Estimated by a model fitted to DFT

ML-estimated HSE06 run on baddeleyite-type HfO₂, iron incorporated on the hafnium sublattice adjacent to barium incorporated on the hafnium sublattice (remark: shallow levels aren't counted) finished: (3-/2-) thermodynamic transition level above the valence band edge = 2.29 eV